compound; space group; theory; modulus of rigidity [GPa]
triclinic Pb8Ta15TcO47F; P1; ML-r²SCAN; 61
rhombohedral Rb2Ag6Pd3S7; R3m; ML-r²SCAN; 12.4